Surrogate-model predictions

| formula | functional | remark | work of separation [J/m²] |
|---|---|---|---|
| cubic CoAl(110) deposited on zircon-type GdVO₄(100) | ML-estimated r2SCAN+rVV10 | this method failed a lab check: work of separation | 1.07 |
| I4/mmm Pt2Si(112) on P63/mmc Ta2AlC(0001) | ML-estimated r2SCAN+rVV10 | - | 4.72 |
| tetragonal BaSrTi₂O₆(110) [perovskite (100)] deposited on hexagonal MnTe(101̄2) | ML-estimated r2SCAN+rVV10 | - | 0.91 |
| Ta₂Si(112)/Sn(100) interface | ML-estimated r2SCAN+rVV10 | this method has passed no lab check, and failed one on pairs that react | 2.37 |
| Ce(111) on Mg-ended MgB2(0001) (aluminium diboride structure) | ML-estimated r2SCAN+rVV10 | this method has passed no lab check, and failed one on pairs that react | 2.01 |
| bcc Li(100) deposited on tetragonal BaMoO₄(112) | ML-estimated r2SCAN+rVV10 | this method failed a lab check: work of separation | 1.16 |
| cubic Nb₃Al₂C(110) deposited on cubic PtAl(110) | ML-estimated r2SCAN+rVV10 | - | 4.21 |
| cubic antiperovskite K₃AuO(110) deposited on cubic C(110) | ML-estimated r2SCAN+rVV10 | - | 0.86 |
| P63/mmc Nb2AlC(0001) on Im-3m V(111) | ML-estimated r2SCAN+rVV10 | - | 4.49 |
| orthorhombic TiSi(110) deposited on tetragonal ZrH₂(101) | ML-estimated r2SCAN+rVV10 | - | 2.21 |
| rhombohedral PdCoO₂(011̄2) deposited on cubic RbCl(110) | ML-estimated r2SCAN+rVV10 | this method failed a lab check: work of separation | 0.46 |
| cubic FeSi(110) deposited on cubic GaP(110) | ML-estimated r2SCAN+rVV10 | - | 1.92 |
| orthorhombic CuTe(001) deposited on trigonal MgBr₂(0001) | ML-estimated r2SCAN+rVV10 | this method failed a lab check: work of separation | 0.21 |
| cubic BaSe(100) deposited on orthorhombic GeS(001) | ML-estimated r2SCAN+rVV10 | - | 0.32 |
| ZnO(101̄0)/Sc(0001) interface | ML-estimated r2SCAN+rVV10 | this method failed a lab check: a work of adhesion's change between two substrates | 2.68 |
| P63/mmc Co(0001) on Fm-3m CsH(110) | ML-estimated r2SCAN+rVV10 | this method failed a lab check: work of separation | 1.13 |